Surrogate-model predictions

Compound & Symmetry & Case & Theory & Remark & Result \\
\hline
4H-silicon carbide & P6$_3$mc, hexagonal & Sn$_{\mathrm{Si}}$–N$_{\mathrm{C}}$ center & surrogate HSE06 & - & binding energy of the complex (positive if bound) for N$_{\mathrm{C}}$ (q = +1) + Sn$_{\mathrm{Si}}$ (q = 0) -> (N$_{\mathrm{C}}$-Sn$_{\mathrm{Si}}$) (q = +1) 0.15 eV \\
monoclinic gallium oxide & - & Mn$_{\mathrm{i}}$–Ni$_{\mathrm{Ga}}$ center & ML-predicted HSE06 & - & binding energy of the complex (positive if bound) for Ni$_{\mathrm{Ga}}$ (q = 0) + Mn$_{\mathrm{i}}$ (q = +2) -> (Ni$_{\mathrm{Ga}}$-Mn$_{\mathrm{i}}$) (q = +2) 1.43 eV \\
m-hafnium oxide & - & Zr$_{\mathrm{Hf}}$–Be$_{\mathrm{Hf}}$ center & ML-predicted HSE06 & - & binding energy of the complex (positive if bound) for Be$_{\mathrm{Hf}}$ (q = -2) + Zr$_{\mathrm{Hf}}$ (q = 0) -> (Be$_{\mathrm{Hf}}$-Zr$_{\mathrm{Hf}}$) (q = -2) 0.12 eV \\
AlN (aluminum nitride) & - & Si$_{\mathrm{Al}}$–Ag$_{\mathrm{Al}}$ center & estimated HSE06 & shallow levels aren't counted & (+/0) charge transition level above the VBM 0.72 eV \\
cubic C (carbon) & Fd$\bar{3}$m, cubic & cobalt hopping between interstitial positions, diamond-cubic, q=+3 & surrogate r²SCAN & - & migration barrier 2.92 eV \\
quartz (silica) & P3$_2$21, trigonal & Ga$_{\mathrm{O}}$–Ca$_{\mathrm{Si}}$ center & ML-estimated HSE06 & - & binding energy of the complex (positive if bound) for Fermi level at the valence band maximum 5.75 eV \\
cubic scandium oxide & Ia$\bar{3}$, cubic & K$_{\mathrm{i}}$–Co$_{\mathrm{i}}$ center & ML-predicted HSE06 & - & binding energy of the complex (positive if bound) for Co$_{\mathrm{i}}$ (q = -1) + K$_{\mathrm{i}}$ (q = +1) -> (Co$_{\mathrm{i}}$-K$_{\mathrm{i}}$) (q = 0) 0.56 eV \\
alpha-Al2O3 & R-3c & P on O's site next to Y on Al's site & estimated HSE06 & shallow levels aren't counted & (3+/2+) charge transition level above the VBM 2.11 eV \\